A fitted model's guesses (not calculations)

## Ba2TiGa3Ag2Rh4 (P-3m1, No. 164)
ML-DFT-r2SCAN results
estimated electronic band gap: 0.00 eV

## Mg6AlZn6Hg2 (I4mm, No. 107)
ML-r2SCAN+rVV10 results
estimated electronic band gap: 0.00 eV